Machine-learning estimates, not calculations

{"formula": "low quartz (silica)", "case": "vacancy–chromium complex (V_O–Crᵢ)", "xc": "surrogate HSE", "binding energy (positive if they attract) (between neutral defects) [eV]": 1.19}
{"formula": "m-hafnium oxide", "case": "nitrogen–beryllium complex (N_O–Beᵢ)", "xc": "ML-predicted HSE", "binding energy (positive if they attract) (N_O(+4) + Be_i(+2) → N_O–Be_i(+6)) [eV]": -1.34}
{"formula": "HfSiO4", "sg": "I41/amd", "case": "Ge on Si's site next to Nb on Si's site", "xc": "estimated HSE", "binding energy (positive if they attract) (between neutral defects) [eV]": 0.05}
{"formula": "2H-tungsten disulfide", "case": "aluminum–nickel complex (Al_W–Ni_W)", "xc": "ML-estimated HSE", "binding energy (positive if they attract) (Al_W(-1) + Ni_W(-1) → Al_W–Ni_W(-2)) [eV]": 0.14}
{"formula": "zinc-blende gallium arsenide", "sg": "F4̄3m, No. 216", "case": "carbon–chlorine complex (C_Ga–Clᵢ)", "xc": "ML-predicted HSE", "binding energy (positive if they attract) (Fermi level at the conduction band's bottom) [eV]": 1.05}
{"formula": "zinc-blende boron arsenide", "case": "germanium hopping between interstitial positions, q=0", "xc": "ML-predicted r²SCAN", "migration barrier [eV]": 1.36}
{"formula": "CuAu-I ordered InGaAs₂", "case": "magnesium–vacancy complex (Mg_Ga–V_Ga), chemically ordered alloy", "xc": "ML-estimated HSE", "binding energy (positive if they attract) (between neutral defects) [eV]": 0.32}
{"formula": "beta-silicon nitride", "case": "niobium–niobium complex (Nb_Si–Nb_Si)", "xc": "ML-estimated HSE", "remark": "shallow levels aren't counted", "transition level above valence band (0/-1) [eV]": 3.95}
{"formula": "rhombohedral lanthanum aluminate", "case": "calcium–potassium complex (Ca_La–K_Al)", "xc": "ML-predicted HSE", "binding energy (positive if they attract) (Ca_La(-1) + K_Al(+2) → Ca_La–K_Al(+1)) [eV]": 1.11}
{"formula": "MgO", "sg": "Fm-3m", "case": "interstitial Li next to interstitial N", "xc": "ML-predicted HSE", "binding energy (positive if they attract) (between neutral defects) [eV]": 4.21}
{"formula": "3C-silicon carbide", "case": "gallium–sodium complex (Ga_C–Na_C)", "xc": "ML-estimated HSE", "binding energy (positive if they attract) (Fermi level at the conduction band's bottom) [eV]": 0.41}
{"formula": "antiferrodistortive strontium titanate", "case": "fluorine–molybdenum complex (F_O–Mo_Sr)", "xc": "ML-predicted HSE", "remark": "shallow levels aren't counted", "transition level above valence band (+5/+4) [eV]": 1.24}
{"formula": "α-alumina", "case": "carbon–lithium complex (C_Al–Li_Al)", "xc": "estimated HSE", "binding energy (positive if they attract) (C_Al(0) + Li_Al(-2) → C_Al–Li_Al(-2)) [eV]": 0.59}
{"formula": "cubic Sc2O3", "sg": "Ia-3", "case": "I on O's site next to N on O's site", "xc": "estimated HSE", "remark": "shallow levels aren't counted", "transition level above valence band (+2/+1) [eV]": 2.12}
{"formula": "zinc-blende gallium phosphide", "sg": "F4̄3m, No. 216", "case": "nitrogen–sodium complex (N_P–Na_Ga)", "xc": "surrogate HSE", "binding energy (positive if they attract) (Fermi level at the conduction band's bottom) [eV]": 0.83}
{"formula": "A-type lanthanum oxide", "case": "chlorine–sulfur complex (Cl_O–S_O)", "xc": "ML-estimated HSE", "remark": "shallow levels aren't counted", "transition level above valence band (+7/+5) [eV]": 1.01}